ML-r2SCAN+rVV10 predicts that La4In5Te9S (space group No. 12) has an interband ε2 (1.25 eV) of 3.76.
ML-DFT (r2SCAN) gives Mg5In20Co3Ni2 (space group No. 51) an interband ε2 (1.25 eV) of 52.7.
ML-DFT (r2SCAN) predicts that AgZn5In4 (space group No. 12) has an interband ε2 (1.25 eV) of 45.1.
ML-DFT (r2SCAN) gives Mg5AuSb3 (space group No. 193) an interband ε2 (1.25 eV) of 14.9.
ML-DFT (r2SCAN) gives Nb2MgTi3 (space group No. 123) an interband ε2 (1.25 eV) of 39.1.
ML-DFT (r2SCAN) gives Ca3Y2Zn9 (space group No. 71) an interband ε2 (1.25 eV) of 30.4.
ML-DFT (r2SCAN) gives Sc11Si6B18 (space group R-3m) an interband ε2 (1.25 eV) of 19.1.
ML-DFT (r2SCAN) predicts that Y5CoZn2 (space group No. 55) has an interband ε2 (1.25 eV) of 27.5.
ML-DFT (r2SCAN) predicts that ZrNiRhZn (space group No. 216) has an interband ε2 (1.25 eV) of 15.4.
ML-DFT (r2SCAN) gives NaYMnAu (space group C2) an interband ε2 (1.25 eV) of 22.7.
ML-DFT (r2SCAN) predicts that Pd3Pt3Se4S8 (space group No. 12) has an interband ε2 (1.25 eV) of 13.7.
ML-DFT (r2SCAN) gives Y2NbSb3 (space group No. 8) an interband ε2 (1.25 eV) of 18.4.
ML-DFT (r2SCAN) gives InGa2Hg2Mo4 (space group No. 187) an interband ε2 (1.25 eV) of 27.1.
ML-DFT (r2SCAN) gives La2Pt4Ga3Bi (space group P-4m2) an interband ε2 (1.25 eV) of 28.1.
ML-r2SCAN+rVV10 predicts that La3RhSe2 (space group No. 139) has an interband ε2 (1.25 eV) of 5.08.
ML-DFT (r2SCAN) gives ordered Mn3Al0.75Ga0.25Cu4 (space group No. 123) an interband ε2 (1.25 eV) of 16.7.
ML-DFT (r2SCAN) predicts that Mn4Pt2Ge5 (space group P2/m) has an interband ε2 (1.25 eV) of 36.2.
ML-DFT (r2SCAN) gives GaIrCuAl (space group No. 216) an interband ε2 (1.25 eV) of 12.6.
ML-DFT (r2SCAN) gives YNiRhSn2 (space group I-4m2) an interband ε2 (1.25 eV) of 16.3.
ML-DFT (r2SCAN) predicts that Mn3Fe3Ga2 (space group P-6m2) has an interband ε2 (1.25 eV) of 28.5.
ML-DFT (r2SCAN) gives FeAu6Al (space group No. 139) an interband ε2 (1.25 eV) of 33.1.
ML-DFT (r2SCAN) gives BaLa2Zn3Pt12 (space group No. 26) an interband ε2 (1.25 eV) of 35.9.
ML-DFT (r2SCAN) gives Ca20Mn2Be4Hg6N3 (space group No. 139) an interband ε2 (1.25 eV) of 17.1.
ML-DFT (r2SCAN) predicts that ZrAlSiC (space group No. 187) has an interband ε2 (1.25 eV) of 20.1.
ML-DFT (r2SCAN) gives TiAu3 (space group No. 59) an interband ε2 (1.25 eV) of 26.7.
ML-DFT (r2SCAN) predicts that Mn4SiC3 (space group No. 194) has an interband ε2 (1.25 eV) of 30.1.
ML-DFT (r2SCAN) predicts that Au4InZn3 (space group No. 123) has an interband ε2 (1.25 eV) of 21.6.
ML-DFT (r2SCAN) gives Hf5Sb4 (space group No. 193) an interband ε2 (1.25 eV) of 30.3.
ML-DFT (r2SCAN) gives Mg9Pd2Ga (space group No. 123) an interband ε2 (1.25 eV) of 39.1.
ML-DFT (r2SCAN) predicts that Ga2CeTe (space group No. 187) has an interband ε2 (1.25 eV) of 21.6.
ML-DFT (r2SCAN) gives Rh4Zn2CuSi (space group P4/mmm) an interband ε2 (1.25 eV) of 19.2.
ML-DFT (r2SCAN) predicts that Sc3Ni4Zr2 (space group No. 164) has an interband ε2 (1.25 eV) of 23.9.